Estimates for ideal, clean interfaces

AgI (100) [F-43m] deposited on BaZrO3 (100) [Pm-3m]
functional: ML-r2SCAN+rVV10
work of separation: 0.56 J/m²

Ti2C (100) [Fd-3m] deposited on ZrSi (010) [Cmcm]
functional: ML-r2SCAN+rVV10
work of separation: 2.89 J/m²

TaN (10-11) [P-62m] deposited on Cu3TaS4 (110) [P-43m]
functional: ML-r2SCAN+rVV10
remark: this method failed a lab check: work of separation
work of separation: 1.39 J/m²

Fm-3m PbS(110) on Pnma GeS(001)
functional: ML-r2SCAN+rVV10
work of separation: 0.39 J/m²